(In2O3)0.96(Y2O3)0.04 glass by ML-r2SCAN+rVV10 (remark: a learned potential made the glass) => E_form -1.86 eV/atom